Values estimated by a neural network (not first-principles results)

Formula, Symmetry, Case, Theory, Remark, Result
Y8Si3Te3S, R-3m, -, ML-r2SCAN+rVV10, -, estimated energy gap 0.00 eV
a-Ge40Se39Si21, -, -, ML-r2SCAN+rVV10, a learned potential made the glass, modulus of elasticity 43.9 GPa
HfMgTlIr, F-43m, -, ML-r²SCAN, -, estimated energy gap 0.14 eV
a-Si0.53Hf0.47O1.63N0.24, -, -, ML-r2SCAN+rVV10, a learned potential made the glass, formation energy relative to the pure elements -3.00 eV per atom
Ti16ZnC4, C2/m, -, ML-r²SCAN, -, G 61 GPa
B3RhS6, R-3, -, ML-r²SCAN, -, CBM effective mass 1.08 m_e
Fe(110)/NaTaO3(120) (orthorhombic perovskite structure) interface, -, -, ML-r2SCAN+rVV10 with HSE06 band edges, -, n-type barrier height 0.13 eV
Ba2CdMgO2Se2, P3m1, "Vac_{Mg}[0], Mg-rich growth conditions", ML-r²SCAN, -, defect formation energy 6.14 eV
Ru(PO4)F (1 0 1), C2/c, from the bulk band edges, ML-r2SCAN+U, -, ionization potential 7.97 eV
tetragonal TiGa3(001) on orthorhombic CuSe2(010), -, -, ML-r2SCAN+rVV10, this method failed a lab check, work of separation 2.12 J/m^2
EuZn3W2N7, P-1, -, ML-r²SCAN, -, clamped-ion permittivity ε_∞ computed with the r2SCAN functional 7.32
a-GeO2-B2O3-Al2O3 (molar ratio 59.2:22.5:18.3), -, -, ML-r2SCAN+rVV10, a learned potential made the glass, modulus of elasticity 55 GPa